{"formula": "NbZrBi3O9", "sg": "#4", "case": "at 300 K", "xc": "ML-DFT-r2SCAN", "median relaxation time of heat-carrying phonons [ps]": 3.1}
{"formula": "Th3Rb2CsBAs6", "sg": "#90", "case": "at 300 K", "xc": "ML-DFT-r2SCAN", "median relaxation time of heat-carrying phonons [ps]": 13}
{"formula": "SmTaO4 (samarium tantalate)", "sg": "#15", "case": "at 300 K", "xc": "ML-DFT-r2SCAN", "median relaxation time of heat-carrying phonons [ps]": 7}
{"formula": "WNi2La3O9", "sg": "#63", "case": "at 300 K", "xc": "ML-r2SCAN+U", "median relaxation time of heat-carrying phonons [ps]": 7}
{"formula": "Ho2CdS4", "sg": "Fd-3m", "case": "at 300 K", "xc": "ML-r2SCAN+rVV10", "median relaxation time of heat-carrying phonons [ps]": 66}
{"formula": "Zn2Mg4As2Te3", "sg": "#2", "case": "at 300 K", "xc": "ML-r2SCAN+rVV10", "median relaxation time of heat-carrying phonons [ps]": 11}
{"formula": "C2MnO4", "sg": "#139", "case": "at 300 K", "xc": "ML-r2SCAN+U", "median relaxation time of heat-carrying phonons [ps]": 3.5}
{"formula": "Pr2SiGePbS4O4", "sg": "#2", "case": "at 300 K", "xc": "ML-r2SCAN+rVV10", "median relaxation time of heat-carrying phonons [ps]": 8}
{"formula": "Be2SeS", "sg": "I-42d", "case": "at 300 K", "xc": "ML-DFT-r2SCAN", "median relaxation time of heat-carrying phonons [ps]": 64}
{"formula": "LiNbO3 (lithium niobate)", "sg": "#2", "case": "at 300 K", "xc": "ML-DFT-r2SCAN", "median relaxation time of heat-carrying phonons [ps]": 6}
{"formula": "Ra3Sc2O5Se", "sg": "P4/mmm", "case": "at 300 K", "xc": "ML-DFT-r2SCAN", "median relaxation time of heat-carrying phonons [ps]": 8}
{"formula": "AgYSeS", "sg": "#156", "case": "at 300 K", "xc": "ML-DFT-r2SCAN", "median relaxation time of heat-carrying phonons [ps]": 3.9}